{"formula": "InPt₂K₂", "sg": "P4/mbm", "case": "(110) surface", "xc": "ML-r2SCAN", "surface energy [J/m²]": 0.42}